A fitted model's guesses for materials that may not exist (not simulated directly):

Within ML-r2SCAN+rVV10, a (116) slab of BaHg₄S₅ [I4̄m2] is found to have a surface energy of 0.43 J/m². Within ML-r2SCAN meta-GGA, Al₂C₂Ca [P3̄m1] (remark: without LO-TO splitting) is found to have a highest zone-center phonon frequency of 633 cm⁻¹. Within ML-r2SCAN meta-GGA, a (001) slab of CoIr [Pmmn] is found to have an adsorption energy of NH3 by r2SCAN of -1.00 eV. Within ML-r2SCAN+rVV10, a (202̄1) slab of AsF₄H₁₂N₆P [P6̄2m] (from the bulk band edges) is found to have an ionization potential of 6.52 eV.